formula; space group; case; functional; remark; result
Pt2IrRe2; I4/mmm, no. 139; (411)-oriented surface; ML-DFT (r2SCAN); -; workfunction 5.15 eV
InZn2AgTe4; I-42m, no. 121; (001)-oriented surface, from the bulk band edges; ML-hybrid DFT (HSE06); -; IP 5.30 eV
BiNaO3; R-3, no. 148; -; ML-DFT (r2SCAN); -; high-frequency dielectric constant ε∞ (r2SCAN) 3.97
Au8Pd40NbY7; I4/mmm, no. 139; -; ML-DFT (r2SCAN); -; estimated band-gap energy 0.00 eV
SnMgAg2S4; I-4, no. 82; -; ML-r2SCAN+rVV10; -; average LTC at room temperature excluding isotope scattering, from r2SCAN Boltzmann transport calculations 0.65 W/m-K
Ba3CePu2Au3S9; P213; -; ML-r2SCAN+rVV10; -; ΔHf -1.79 eV/atom
Bi3Ga5; I4/mcm, no. 140; (114)-oriented surface; ML-RPBE; -; workfunction 3.97 eV
Ca2Sr4Si6As3P9; P1, no. 1; -; ML-hybrid DFT (HSE06); -; estimated band-gap energy 1.49 eV
Ta3Be4Ga7Sn8O32; R3; -; ML-DFT (r2SCAN); -; ΔHf -2.16 eV/atom
SnScYS4; P6_3mc, no. 186; (11-20)-oriented surface; ML-DFT (r2SCAN); -; IP 5.26 eV
LiYF4; Pnc2, no. 30; -; ML-DFT (r2SCAN); -; εs 8.4
amorphous Zr74Ga13Se13; -; -; ML-r2SCAN with HSE06's shift; "a learned potential made the glass; this method failed a lab check"; estimated band gap energy by the Tauc method 2.69 eV